Values estimated by a neural network for real and hypothetical materials (not first-principles results)

formula & symmetry & theory & remark & result \\
\hline
Sn(100) on V-terminated VB$_{2}$(0001) & - & ML-r2SCAN+rVV10 & this method failed a lab check & interfacial work of separation 3.45 J m⁻² \\
tetragonal In(101) on top of orthorhombic MgNb$_{2}$O$_{6}$(010) & - & ML-r2SCAN+rVV10 with HSE06 band edges & this method failed a lab check & electron Schottky barrier 0.85 eV \\
SiOS & P212121 & ML-r2SCAN meta-GGA & - & electronic dielectric constant 3.32 \\
GeNb2Sb4S12 & Pnnm & ML-r2SCAN meta-GGA & - & shear modulus μ 14.8 GPa \\